compound	space group	functional	E_form [eV/atom]
trigonal MgGe2Br6	P31m, no. 157	ML-r2SCAN+rVV10	-0.93
triclinic W3Mo2Tl9F24	P1, no. 1	ML-r2SCAN+U	-2.33
Zr2Ga18Co17Ir	P4/mmm	ML-r2SCAN meta-GGA	-0.26
MnGe2O5	Pmc21	ML-HSE06 hybrid DFT	-1.76
monoclinic Ti3Mg2O8	C2/m, no. 12	ML-r2SCAN meta-GGA	-3.20
CoCuNi5Rh2O14	R-3m	ML-r2SCAN+U+rVV10	-0.95
tetragonal AgZnSn4	I422, no. 97	ML-r2SCAN meta-GGA	0.14
triclinic Ir24Ag3Li4KSe12S4	P-1, no. 2	ML-r2SCAN meta-GGA	-0.29
tetragonal Ga7PtBa2	P-4m2, no. 115	ML-r2SCAN meta-GGA	-0.56
tetragonal GaTiZr2	P4/mmm, no. 123	ML-r2SCAN meta-GGA	-0.31
monoclinic NiB31N32	C2, no. 5	ML-r2SCAN+rVV10	-1.29
hexagonal SnIrHo	P63mc, no. 186	ML-r2SCAN meta-GGA	-0.88
monoclinic Ca2Be2Sr	C2/m, no. 12	ML-r2SCAN+rVV10	0.13
monoclinic PaMgRb2Se4	P2/m, no. 10	ML-r2SCAN+rVV10	-1.57
orthorhombic ordered Sr2.5Ca2.5GeSb2	Pnma, no. 62	ML-r2SCAN+rVV10	-1.07
triclinic Ga7Ge8SbO28	P1, no. 1	ML-HSE06 hybrid DFT	-1.71
HfAlPb2	I4/mmm	ML-r2SCAN meta-GGA	0.02
rhombohedral Pt8K2P	R3m, no. 160	ML-r2SCAN meta-GGA	-0.31
LaScPTe	R3m	ML-r2SCAN+rVV10	-1.70
Cd3SiAg3Sb	Pmm2	ML-r2SCAN meta-GGA	0.07
CaZnSnF6	P312	ML-r2SCAN meta-GGA	-2.99
tetragonal AlZn4Au3Ba2	P-4m2, no. 115	ML-r2SCAN meta-GGA	-0.46
cubic TlSr	Pm-3m, no. 221	ML-r2SCAN meta-GGA	-0.55
MgRuBi2	I4/mmm	ML-r2SCAN+rVV10	0.05
tetragonal ReZrSi	P4122, no. 91	ML-r2SCAN meta-GGA	-0.72
Sc5Ti	Cmmm	ML-r2SCAN meta-GGA	0.10
tetragonal AlCu2LaGe	P4/nmm, no. 129	ML-r2SCAN meta-GGA	-0.56
SrCa2Mn9P9O36	P21/m	ML-r2SCAN+U	-2.62
monoclinic AlInNi2O5	P2, no. 3	ML-r2SCAN+U+rVV10	-2.00
hexagonal Ni3SbP	P-6m2, no. 187	ML-r2SCAN meta-GGA	-0.28
La4CeSc3N8	P-3m1	ML-r2SCAN meta-GGA	-1.67
monoclinic GaInSr3	P2, no. 3	ML-r2SCAN meta-GGA	-0.40